# Output of a DFT surrogate for materials that may not exist (not simulated directly)

crystal	symmetry	case	theory	remark	result
BCa2Pd6	P4/mmm	-	ML-r2SCAN	-	predicted band gap 0.00 eV
Mg3O12Se2Zn3	Ia-3d	N incorporated on the O sublattice (N_{O}), growth conditions giving the lowest defect formation energy	ML-r²SCAN with HSE06 band edges	further charges may be stable	formation energy with Fermi level in mid gap 4.38 eV
Ba3Nb2O8	R-3m	-	ML-r²SCANh	without LO-TO splitting	highest zone-center phonon 865 cm⁻¹
glassy Co–Ta–B–P (54 at.% Co, 5 at.% Ta, 25 at.% B and 16 at.% P)	-	-	ML-r2SCAN	a learned potential made the glass	density 8.17 g/cm³
Ga6La2Mg3Ni9Sr2	P6/mmm	-	ML-r2SCAN	-	bulk modulus 81 GPa
amorphous As45Ge7Se48	-	-	ML-r2SCAN	a learned potential made the glass	static dielectric constant 11.1
CsF8H2P	P-1	Cs monovacancy (V_{Cs})	ML-HSE06	further charges may be stable	transition level above valence band (0/-1) 1.81 eV
MgCl2(0001) [P-3m1] grown on Si(110) [Fd-3m], lattice match 3	-	-	ML-r²SCAN+rVV10 with HSE06 band edges	-	valence offset (film less substrate) -3.70 eV
GdIr2La4Sr2Y2	Cmmm	-	ML-r2SCAN	-	plasma frequency 1.99 eV
LaScSe3	Pnma	-	ML-r2SCAN	-	electronic permittivity by r2SCAN 8.7
Y5Ge3 on AlGaN2(0001)	-	-	ML-r²SCAN with HSE06 band edges	this method failed a lab check	electron barrier 0.83 eV
monolayer WSSe (Se side down) on Ag(111)	-	-	ML-r²SCAN+rVV10	-	unrelaxed work of separation 0.61 J/m²
CsMnMo2O8	C2/m	-	ML-r²SCAN+U	-	hole mass 13.7 m_e
AuCs4I3	Im-3m	-	ML-r²SCAN+rVV10	-	predicted band gap 3.43 eV
B3H27N5Sr	P63	-	ML-HSE06	-	predicted band gap 6.92 eV
glassy silicon aluminum lanthanum yttrium oxide (Al/(Si+Al+La+Y) = 0.3, La/(Si+Al+La+Y) = 0.2, Y/(Si+Al+La+Y) = 0.11)	-	-	ML-r²SCAN+rVV10	a learned potential made the glass	density 3.85 g/cm³